Learned estimates of DFT results (not simulated directly):

LaFe2As3 (Amm2); ML-r²SCAN+rVV10; ΔH<sub>f</sub>: -0.6 eV/atom